Estimates for ideal, clean interfaces

When a face-centered cubic Au(111)/monoclinic BiVO4(11-1) stack is calculated with ML-predicted r2SCAN+rVV10 (remark: this method failed a lab check: work of separation), the interface separation energy is 0.61 J/m2.

We ran ML-predicted r2SCAN+rVV10 on a hexagonal Zr(0001)/CaCu5-type ThIr5(10-10) stack and found that its interface separation energy is 5.51 J/m2.

When Pm-3m CuAu3(110) on F-43m Li2AgSb(110) is calculated with ML-predicted r2SCAN+rVV10 (remark: this method failed a lab check: work of separation), the interface separation energy is 1.78 J/m2.

When a cubic Nb3Ge(100)/tetragonal SnO2(110) stack is calculated with ML-predicted r2SCAN+rVV10 (remark: this method failed a lab check: work of separation), the interface separation energy is 2.78 J/m2.

When P63/mmc Mo2GaC(0001) on P-3m1 PdTe2(0001) is calculated with ML-predicted r2SCAN+rVV10, the interface separation energy is 2.81 J/m2.

When a cubic YZn(100)/orthorhombic YAlO3(001) stack is calculated with ML-predicted r2SCAN+rVV10 (remark: this method failed a lab check: work of separation), the interface separation energy is 1.62 J/m2.

We ran ML-predicted r2SCAN+rVV10 on an orthorhombic Cu3Sn(100)/α-Tl(10-10) stack and found that its interface separation energy is 1.29 J/m2.

When a tetragonal Bi2O2Se(112)/cubic CdF2(111) stack is calculated with ML-predicted r2SCAN+rVV10, the interface separation energy is 0.62 J/m2.

We ran ML-predicted r2SCAN+rVV10 on a cubic YMg(100)/hexagonal ZrB2(11-20) stack and found that its interface separation energy is 3.43 J/m2.

When a Ce(111) coating on B-terminated MgB2(0001) (aluminium diboride structure) is calculated with ML-predicted r2SCAN+rVV10 (remark: this method has passed no lab check, and failed one on pairs that react), the work of interfacial separation per unit area is 5.4 J/m2.

When a hexagonal Ru(0001)/rhombohedral RbTmO2(0001) stack is calculated with ML-predicted r2SCAN+rVV10 (remark: this method failed a lab check: work of separation), the interface separation energy is 0.46 J/m2.

We ran ML-predicted r2SCAN+rVV10 on Pm-3m TiRe(110) on R-3m RbPrSe2(10-14) (remark: this method failed a lab check: work of separation) and found that its interface separation energy is 1.65 J/m2.

We ran ML-predicted r2SCAN+rVV10 on Fm-3m YPo(100) on I4/mmm Y2BiO2(101) and found that its interface separation energy is 0.67 J/m2.

We ran ML-predicted r2SCAN+rVV10 on an orthorhombic Ag3Sn(100)/NaCl-type InTe(111) stack and found that its interface separation energy is 0.99 J/m2.

We ran ML-predicted r2SCAN+rVV10 on a tetragonal MnAl(001)/cubic V3Si(111) stack and found that its interface separation energy is 4.35 J/m2.

We ran ML-predicted r2SCAN+rVV10 on a Ce(111) coating on MoC(10−11) (tungsten carbide structure) (remark: this method has passed no lab check, and failed one on pairs that react) and found that its work of interfacial separation per unit area is 3.48 J/m2.